Surrogate-model predictions

Task: estimate the ML-estimated HSE result for the Al(Si)-Li(Si) complex in alpha-quartz O2Si (P3221) (remark: shallow levels aren't counted).
Answer: transition level above valence band (-3/-4) 5.43 eV

Task: estimate the ML-predicted HSE result for Cr migration by the interstitial mechanism in WSe2 (P63/mmc) (bulk 2H, charge +3).
Answer: migration barrier 1.34 eV

Task: estimate the ML-predicted HSE result for the As(O)-N(i) complex in bixbyite In2O3 (remark: shallow levels aren't counted).
Answer: transition level above valence band (+4/+2) 1.61 eV

Q: What does ML-HSE give for the C(La)-Li(i) complex in A-type La2O3?
A: The binding energy (positive if they attract) (C_La(+2) + Li_i(+1) → C_La–Li_i(+3)) is 0.53 eV.

Q: What does ML-estimated HSE give for Ag on Si's site next to Se on Si's site in diamond cubic Si (Fd-3m)?
A: The binding energy (positive if they attract) (Ag_Si(-1) + Se_Si(+1) → Ag_Si–Se_Si(0)) is 2.13 eV.

Task: estimate the ML-r²SCAN result for P migration by the vacancy mechanism in TiSi2 (Fddd) (C54, on Ti's site, paired with a vacancy of Ti).
Answer: migration barrier 3.6 eV

Q: What does ML-predicted HSE give for N on C's site next to interstitial Cr in 4H-SiC (P63mc)?
A: The binding energy (positive if they attract) (Fermi level at the valence band's top) is -1.02 eV.

Task: estimate the surrogate r²SCAN result for C migration by the interstitial mechanism in InP (F-43m) (zinc-blende, charge -2).
Answer: migration barrier 1.23 eV